Surrogate-model predictions

- β-trisilicon tetranitride (P6₃/m), Y_Si–Y_Si: ML-HSE06 hybrid DFT binding energy of the complex (positive if bound) for Y_Si′ + Y_Si× → (Y_Si-Y_Si)′ 0.31 eV
- c-elemental silicon, Siᵢ–Siᵢ: ML-estimated HSE06 hybrid DFT binding energy of the complex (positive if bound) for neutral defects 3.64 eV